Crystal	Symmetry	Method	Interband ε2 (1.5 eV)
cobalt ruthenium gallium silicide CoRuGaSi	No. 129	ML-DFT (r2SCAN)	19